Surrogate-model predictions

Formula; System; Theory; Remark; Result
bixbyite In2O3; C_In-Co_i complex; surrogate HSE06; shallow levels aren't counted; +2/+1 thermodynamic level (from VBM) 2.38 eV
hexagonal GaN; Ag on Ga's site next to Zn on Ga's site; estimated HSE06; shallow levels aren't counted; thermodynamic 0/-1 level above the valence band 0.65 eV
monoclinic HfO2; extra Cu atom between lattice sites and the F_O substitutional defect on neighbouring sites; surrogate HSE06; shallow levels aren't counted; (0/-2) level measured from the valence band maximum 5.37 eV
4H-SiC; Cd on C's site next to F on C's site; ML-predicted HSE06; shallow levels aren't counted; ε(+2/+1) above the valence band maximum 0.57 eV